Estimated by a model fitted to DFT

Q: What does ML-r²SCAN+rVV10 give for the Pnma dicobalt silicide (100)/Cmmm Ta5B6(010) interface?
A: The interfacial work of separation is 6.25 J/m2.